Output of a DFT surrogate for possibly hypothetical materials.

cubic Mo$_{3}$Ge (100) deposited on hexagonal Na$_{3}$As (0001); ML-r2SCAN+rVV10 (remark: this method failed a lab check); work of separation per unit area 1.27 J/m^2